1. hexagonal cadmium sulfide (0001)B grown on Cu2HgGeS4(110): ML-r2SCAN+rVV10 (remark: this method failed a lab check) separation work 0.80 J/m2
2. Cmcm TiSi2(010) on Ia-3d Y3Al5O12(100): ML-r2SCAN+rVV10 (remark: this method failed a lab check) separation work 1.59 J/m2
3. Ba2ZnO3(001) grown on gold(100): ML-r2SCAN+rVV10 (remark: this method failed a lab check) separation work 1.11 J/m2
4. KErS2(0001) grown on Sr3GeO(100): ML-r2SCAN+rVV10 (remark: this method failed a lab check) separation work 0.92 J/m2
5. hafnium(10-10) grown on chrome carbide (001): ML-r2SCAN+rVV10 (remark: this method failed a lab check) separation work 4.69 J/m2
6. monoclinic alumina(100) grown on potassium tantalate (100): ML-r2SCAN+rVV10 (remark: this method failed a lab check) separation work 0.55 J/m2
7. niobium iron antimonide (110) grown on indium arsenide (110): ML-r2SCAN+rVV10 (remark: this method failed a lab check) separation work 2.33 J/m2
8. F-43m ZnS(110) on P-3m1 Ba5Ta4O15(0001): ML-r2SCAN+rVV10 (remark: this method failed a lab check) separation work 0.36 J/m2
9. R-3m Sb2Te3(0001) on P-6m2 WN(10-10): ML-r2SCAN+rVV10 (remark: this method failed a lab check) separation work 0.38 J/m2
10. antimony selenide (100) grown on cesium lead chloride (100): ML-r2SCAN+rVV10 (remark: this method failed a lab check) separation work 0.23 J/m2
11. Hg2GeSe4(001) grown on Bi2MoO6(110): ML-r2SCAN+rVV10 (remark: this method failed a lab check) separation work 0.42 J/m2
12. silver(100) grown on iridium trifluoride (10-14), coincidence cell 2: ML-r2SCAN+rVV10 (remark: this method failed a lab check) separation work 1.77 J/m2